Estimates for ideal, clean interfaces

AuSn(10-10) on a Ta$_{2}$Te$_{3}$(20-1) substrate
functional: ML-estimated r2SCAN+rVV10
separation work: 0.5 J/m^2